Source of all values: a machine-learned model estimating the named method's output, not calculations or measurements. Some random noise has been added.

We consider a single Co interstitial at an interface site in the Hf5Ge3/Si(100) stack (remark: an idealized interface), for which the ML-estimated DFT-r2SCAN best-site segregation energy (interface minus semiconductor interior) is -2.6 eV.
The value we adopt for the ML-estimated DFT-r2SCAN solute segregation energy (energy with the dopant at its preferred interface site less that with it in the semiconductor) of interstitial Cl at the boundary between Si(100) and a film of VRh (relaxed from COD 1523175) (remark: an idealized interface) is -2.8 eV.
Entry for ZrSi on Si(110) with the Sc interstitial at the interface (remark: an idealized interface): ML-estimated DFT-r2SCAN minimum segregation energy (interface minus semiconductor interior, at the most favourable site) = -0.7 eV.
If you need the segregation energy (final minus initial energy as the dopant leaves the semiconductor interior for the best interface site) for a substitutional N atom where amorphous Y2O3 meets SiGe(100) (remark: an idealized interface; a learned potential made the glass), ML-estimated DFT-r2SCAN gives about -2.2 eV.
If ML-estimated DFT-r2SCAN is used for Be on SiGe(100) with Ga occupying one Si site at the interface (remark: an idealized interface), the resulting dopant segregation energy is about -0.2 eV.
For a system consisting of an interface between amorphous Al0.6Ti0.4O1.7 and Si(100) containing an interstitial Ti atom (remark: an idealized interface; a learned potential made the glass), the ML-estimated DFT-r2SCAN segregation energy (best interface site versus semiconductor bulk, negative values favour pile-up) is about -0.7 eV.
[ML-estimated DFT-r2SCAN] The minimum segregation energy (interface minus semiconductor interior, at the most favourable site) for the Pd interstitial located at the Si(110)/WGe2 boundary (remark: an idealized interface) is about -1.8 eV.
Note on one Li atom in an interstitial position at the junction of TaRu and Ge(100) (remark: an idealized interface): segregation energy with ML-estimated DFT-r2SCAN is -0.7 eV.
For the segregation energy (dopant energy at the best interface site minus that inside the semiconductor) for the Ta interstitial at the boundary between Si(100) and a film of Ta2AlC (remark: an idealized interface), the ML-estimated DFT-r2SCAN value is about -2.36 eV.
Within the ML-estimated DFT-r2SCAN approximation, the segregation energy (dopant energy at the best interface site minus that inside the semiconductor) for the Ag_i defect at an interface site in the ZrCu5/Si(111) stack (remark: an idealized interface) takes the value about -2.4 eV.
Evaluating the interface segregation energy for an extra Li atom between lattice sites at the junction of amorphous Ca0.8Ge0.2O1.2 and SiGe(100) (remark: an idealized interface; a learned potential made the glass) with ML-estimated DFT-r2SCAN gives about -0.8 eV.
With the ML-estimated DFT-r2SCAN functional, the segregation energy per dopant atom for a single S interstitial at the interface of Fe3Si on SiGe(110) (remark: an idealized interface) works out to -3.5 eV.
Based on ML-estimated DFT-r2SCAN, the interfacial segregation energy (energy at the preferred interface site, taking the semiconductor interior as zero) for one C atom in place of a host Si atom at the interface of Zr6FeAl2 on Si(100) (remark: an idealized interface) is estimated at -0.5 eV.
With the ML-estimated DFT-r2SCAN functional, the interfacial dopant segregation energy for interstitial Cr at the junction of HfGe (FeB type) and SiGe(100) (remark: an idealized interface) works out to -1.84 eV.
When substitutional Zn on the Si site at an interface site in the PdSn3/Si(100) stack (remark: an idealized interface) is treated with ML-estimated DFT-r2SCAN, the interfacial segregation energy is -1.44 eV.
For one Au atom in an interstitial position placed at the Os-on-SiGe(100) interface (remark: an idealized interface), ML-estimated DFT-r2SCAN gives the dopant segregation energy (best interface site relative to the semiconductor interior, negative if the interface is preferred) as -2.46 eV.
ML-estimated DFT-r2SCAN predicts the segregation energy (minimum dopant energy over interface sites minus its energy within the semiconductor) for the Na_i defect at the interface of TiNi2Ga on Ge(110) (remark: an idealized interface) to be about -0.4 eV.
